Surrogate-model predictions for real and hypothetical materials

According to ML-r2SCAN+rVV10, a-Ti18.5Ba11.3Nb5.5Ga1.1O63.6 (remark: a learned potential made the glass) has a Young's modulus of 72 GPa.

According to ML-r2SCAN+rVV10, a-Si23.6P7.1Na3O66.3 (remark: a learned potential made the glass) has a Young's modulus of 57 GPa.

At the ML-DFT-r2SCAN level, FeMoSiB metallic glass (atomic ratio Fe:Mo:Si:B = 57:18:13:12) (remark: a learned potential made the glass; the modulus is about 15% above a fully relaxed glass's) shows a Young's modulus of 169 GPa.

According to ML-r2SCAN+rVV10, a-Hf20Ti8Si5.3O66.7 (remark: a learned potential made the glass) has a Young's modulus of 127 GPa.

According to ML-r2SCAN+rVV10, a-P15.4Si10.4Al4.1Hf1.6O68.6 (remark: a learned potential made the glass) has a Young's modulus of 61 GPa.

According to ML-r2SCAN+rVV10, amorphous Si81In14La5 oxide (remark: a learned potential made the glass) has a Young's modulus of 65 GPa.

At the ML-r2SCAN+rVV10 level, a-Nb22.4In5.9Al2.8O68.9 (remark: a learned potential made the glass) shows a Young's modulus of 77 GPa.

At the ML-r2SCAN+rVV10 level, a-Si–Mg–O–N (29.7 at.% Si, 11.5 at.% Mg, 34.7 at.% O and 24.1 at.% N) (remark: a learned potential made the glass) shows a Young's modulus of 143 GPa.

At the ML-r2SCAN+rVV10 level, amorphous Co63Nb37 oxide (remark: a learned potential made the glass) shows a Young's modulus of 87 GPa.

At the ML-r2SCAN+rVV10 level, a-Al–Si–O–N (19.8 at.% Al, 19 at.% Si, 48.4 at.% O and 12.9 at.% N) (remark: a learned potential made the glass) shows a Young's modulus of 137 GPa.

At the ML-r2SCAN+rVV10 level, amorphous Mo70P16Ti14 oxide (remark: a learned potential made the glass) shows a Young's modulus of 46 GPa.

At the ML-r2SCAN+rVV10 level, amorphous Ti32W55Si13 at 2.225 g/cm³ (remark: a learned potential made the glass) shows a Young's modulus of 186 GPa.

At the ML-r2SCAN+rVV10 level, amorphous Ta37Hf31Al16Ni16 oxide (remark: a learned potential made the glass) shows a Young's modulus of 119 GPa.

According to ML-r2SCAN+rVV10, a-Si23.9Ca8.1Al4.8O63.2 (remark: a learned potential made the glass) has a Young's modulus of 70 GPa.

At the ML-r2SCAN+rVV10 level, a-Al24.1Ge7.7Nb4.8O63.4 (remark: a learned potential made the glass) shows a Young's modulus of 127 GPa.

According to ML-DFT-r2SCAN, amorphous W52Co26Cu14Si8 (remark: a learned potential made the glass; the modulus is about 15% above a fully relaxed glass's) has a Young's modulus of 192 GPa.

At the ML-r2SCAN+rVV10 level, a-Si–Ba–O–N (33.5 at.% Si, 8.4 at.% Ba, 23.8 at.% O and 34.3 at.% N) (remark: a learned potential made the glass) shows a Young's modulus of 112 GPa.

According to ML-r2SCAN+rVV10, a-Si–Al–O–N (29.5 at.% Si, 15.2 at.% Al, 2.8 at.% O and 52.6 at.% N) (remark: a learned potential made the glass) has a Young's modulus of 247 GPa.

At the ML-r2SCAN+rVV10 level, a-GaAgGeTe (atomic ratio Ga:Ag:Ge:Te = 47:23:7:23) (remark: a learned potential made the glass) shows a Young's modulus of 52 GPa.

At the ML-r2SCAN+rVV10 level, a-P18.7Al8.5Si4.4O68.4 (remark: a learned potential made the glass) shows a Young's modulus of 60 GPa.

According to ML-r2SCAN+rVV10, a-Si–Mg–O–N (30.6 at.% Si, 5 at.% Mg, 61.2 at.% O and 3.2 at.% N) (remark: a learned potential made the glass) has a Young's modulus of 79 GPa.

According to ML-r2SCAN+rVV10, a-Zn44.2Ta3.3O52.5 (remark: a learned potential made the glass) has a Young's modulus of 90 GPa.

At the ML-r2SCAN+rVV10 level, a-Ta23Ca9.8O67.2 (remark: a learned potential made the glass) shows a Young's modulus of 84 GPa.

According to ML-r2SCAN+rVV10, a-SbTeSe (atomic ratio Sb:Te:Se = 12:82:6) (remark: a learned potential made the glass) has a Young's modulus of 20 GPa.

At the ML-r2SCAN+rVV10 level, amorphous Si42Sr24H34 at 2.081 g/cm³ (remark: a learned potential made the glass) shows a Young's modulus of 56 GPa.

According to ML-r2SCAN+rVV10, a-Ga22.8W4.1Nb3.8Ta3.8O65.5 (remark: a learned potential made the glass) has a Young's modulus of 77 GPa.

According to ML-r2SCAN+rVV10, a-Zr22.7Si7.3Hf3.3O66.7 (remark: a learned potential made the glass) has a Young's modulus of 122 GPa.

At the ML-r2SCAN+rVV10 level, a-GeSiTe (atomic ratio Ge:Si:Te = 43:31:26) (remark: a learned potential made the glass) shows a Young's modulus of 58 GPa.

At the ML-r2SCAN+rVV10 level, amorphous La81Al14Hf5 oxynitride with 57% N (remark: a learned potential made the glass) shows a Young's modulus of 75 GPa.

According to ML-r2SCAN+rVV10, amorphous Hf44Ta23Ti18W15 oxide (remark: a learned potential made the glass) has a Young's modulus of 100 GPa.

According to ML-r2SCAN+rVV10, AgTaSb metallic glass (atomic ratio Ag:Ta:Sb = 43:26:31) (remark: a learned potential made the glass) has a Young's modulus of 63 GPa.

According to ML-r2SCAN+rVV10, a-Hf24.2Ba13.6O62.1 (remark: a learned potential made the glass) has a Young's modulus of 82 GPa.